Estimates, from a fitted model

For each compound: ML-estimated average volume per atom [Å³]; ML-estimated thermal conductivity [W/(m K)]; ML-estimated formation enthalpy [eV/atom]
H2AuC3NCl3O = 16.9, 1.22, -0.23
MnPbF6 = 12.9, 1.13, -2.5
CsIr2C4BrO3F4 = 19.7, 1.73, -1.3
KAlP4O8 = 14.8, 2.71, -2.4
Ba3Li6TiSeS7 = 22, 1.15, -1.8
CeP2I2O8 = 17.0, 2.17, -2.3
LiH2S3Br = 19.0, 1.04, -0.49
Sr4Nb5O2 = 23, 10.3, -0.9
AgPF3 = 15.9, 0.73, -2.0
Al3In4IO2F22 = 13.2, 1.75, -2.9
KNaN2O6 = 14.1, 1.69, -1.0
Mn6NiH22N4O8 = 8.7, 2.33, -0.9
SmC6Si9 = 12.4, 18.1, -0.26
Cu2Br2O = 20, 1.89, -0.60
PbTiO2.75F0.25 = 13.1, 1.69, -2.5
NaBrF6 (#148) = 14.5, 1.14, -1.4
Cl3MoO6Pr3 = 16.0, 1.52, -3.0
Ag4Bi2S5 = 22, 0.295, -0.22
LiGdSi2 = 18.7, 9.5, -0.59
Ca2Fe3(SO)2 = 14.9, 2.93, -1.7
Sc2Si2Te7 = 30, 1.31, -0.73
PbSeO5 = 14.5, 3.31, -0.9
Ba3Cl2Co2O5 = 18.1, 1.62, -2.3
Mn0.6Zn0.4GeN2 = 11.9, 10.1, -0.40